# Learned estimates of DFT results for materials that may not exist

compound	space group	method	remark	result
amorphous SiO$_2$–HfO$_2$ dielectric stack incorporating a layer of Li–P–O with cation fractions of 50% Li and 50% P	-	ML-DFT-r2SCAN	a learned potential made the glass; this method failed a lab check; the HfO2 is largely crystalline	ΔVt -0.735 V
triclinic Li$_2$YTe$_2$AuO	P$\bar{1}$	ML-DFT-r2SCAN	-	modulus of elasticity in shear 20.7 GPa
amorphous Lu$_{0.57}$Te$_{0.43}$O$_x$	-	ML-DFT-r2SCAN	a learned potential made the glass	zero-frequency dielectric constant 15.3
cubic ZrCoNiIn(1 1 0) surface	F$\bar{4}$3m	ML-DFT-r2SCAN	-	work function φ 4.18 eV